Rough figures, taken from calculations and perturbed at random

approximate HSE06 hybrid DFT run on β-Ga2O3 [C2/m], vacancy of O next to a vacancy of O (remark: v_O–v_O(+4) has rearranged away from the named sites) finished: (+2/+4) CTL above the VBM = 2.44 eV
approximate HSE06 hybrid DFT run on alpha-aluminum oxide, Hf–Hf defect pair (Hf_Al–Hf_Al) (remark: some electrons of Hf_Al–Hf_Al(-3) may be the host's own) finished: (-3/-2) CTL above the VBM = 7.91 eV